Neural-network predictions for materials that may not exist (not simulated directly).

Task: estimate the ML-DFT-r2SCAN result for a PtRu/amorphous HfO2 gate stack (remark: a learned potential made the glass).
Answer: unrelaxed interfacial separation energy per unit area 1.76 J/m²

Q: What does ML-DFT-r2SCAN give for ruthenium tetraboride [#58]?
A: The Drude plasma frequency is 3.21 eV.

Q: What does ML-DFT-HSE06 give for Sr3Ga4O9 [P-1]?
A: The electronic part of the relative permittivity (εel) is 2.98.

Q: What does ML-r²SCAN+rVV10 give for a film of Pt(111) (Fm-3m) on Nb3Au(110) (Pm-3n) (remark: this method failed a lab check)?
A: The W_sep is 5.87 J/m².

Task: estimate the ML-DFT-HSE06 result for ZnSbP [#76].
Answer: electronic part of the relative permittivity (εel) 12.0

Task: estimate the ML-DFT-r2SCAN result for a Cd3Ta/amorphous ZrO2 gate stack (remark: a learned potential made the glass; this method failed a lab check).
Answer: EWF 3.86 eV

Task: estimate the ML-DFT-r2SCAN result for K2Zr(IO3)6 [R-3].
Answer: electron band mass 2.43 m_e

Task: estimate the ML-DFT-r2SCAN result for PbW4C5 [#12].
Answer: heat of formation 0.07 eV/atom

Task: estimate the ML-DFT-r2SCAN result for Al with Ca in solid solution (500 K).
Answer: grain boundary segregation free energy -1.11 eV

Q: What does ML-r²SCAN with HSE06 band edges give for a Se vacancy defect (VSe) in Be4Te3Se [#115] (in the growth that favours it most) (remark: further charges may be stable)?
A: The ΔHf (EF = E_VBM + Eg/2) is 3.17 eV.

Task: estimate the ML-r²SCAN+rVV10 result for SnSr6SbPS [#141] (at 300 K).
Answer: lattice thermal conductivity κl in the absence of isotopic disorder 1.12 W/m·K

Task: estimate the ML-r²SCAN with hybrid band edges result for amorphous Ga0.6Ti0.4O1.7 on GaN (remark: a learned potential made the glass; this method failed a lab check).
Answer: ΔEc (barrier for electrons) 1.17 eV